Output of a DFT surrogate for known or invented materials (not first-principles results)

Crystal  Functional  Remark  Formation energy E_f [eV/atom]
glassy Ta2O5-Ga2O3-TiO2 (31.1 mol% Ga2O3 and 5.8 mol% TiO2, balance Ta2O5)  ML-r2SCAN+rVV10  a learned potential made the glass  -2.8